A fitted model's guesses for possibly hypothetical materials (not simulated directly).

1. CoIr2As2 [P4/nmm]: ML-r2SCAN (remark: without LO-TO splitting) highest zone-center phonon 293 cm-1
2. InAsSe [Pnma, #62]: ML-r2SCAN+rVV10 (remark: without LO-TO splitting) highest zone-center phonon 250 cm-1
3. V3Mn2Ca2Sb3As6O31 [P21/m, #11]: ML-r2SCAN+U (remark: without LO-TO splitting) highest zone-center phonon 989 cm-1
4. Cd4Te3S [Pmn21]: ML-r2SCAN+rVV10 (remark: without LO-TO splitting) highest zone-center phonon 263 cm-1